Neural-network predictions for materials that may not exist

## interface of NaSbO3 with CaSnxGe1−xO3 (x = 0.75), pseudomorphic on PbSnO3(001)
an ML model of a dielectric-dependent hybrid with spin–orbit coupling results
remark: this method failed a lab check
conduction band offset E_c(CaSn0.75Ge0.25O3) − E_c(NaSbO3): 1.41 eV

## monoclinic strontium hydroxide bromide [C2/m, No. 12]
ML-r2SCAN+rVV10 results
ΔE_f: -2.21 eV/atom

## a-P0.7Si0.3O2.35 in contact with GaSb
ML-r2SCAN with hybrid band edges results
remark: a learned potential made the glass; this method failed a lab check
electron barrier height: 3.96 eV

## interface of AgTaO3 with KNbO3, pseudomorphic on LaAl0.75Sc0.25O3(001)
an ML model of a dielectric-dependent hybrid with spin–orbit coupling results
remark: this method failed a lab check
conduction band offset E_c(KNbO3) − E_c(AgTaO3): -0.85 eV

## lyonsite-type Li2Ni2Mo3O12
ML-r2SCAN+U and HSE06 results
static dielectric constant κ: 7.6

## I-42m Ag2BaGeS4(001) on I4mm BaSrTi2O6(100) [perovskite (110)]
ML-r2SCAN+rVV10 results
remark: this method failed a lab check
ideal work of separation (W_sep): 0.70 J/m²

## tetragonal Cu2ZnSiTe4 [I-42m, No. 121], interstitial Ru atom, in the growth that favours it most
ML-r2SCAN+rVV10 with HSE06 band edges results
remark: further charges may be stable
formation energy for E_F in the middle of the band gap: 3.01 eV

## VNi2 contact on AlAs(110)
ML-r2SCAN with HSE06 band edges results
remark: this method failed a lab check
n-type SBH: 0.78 eV